ML estimates for materials that may not exist (not calculations).

crystal	symmetry	theory	Δn(λ → ∞)
GaGdO3	P6_3cm	ML-r2SCAN shifted to the HSE06 gap	0.008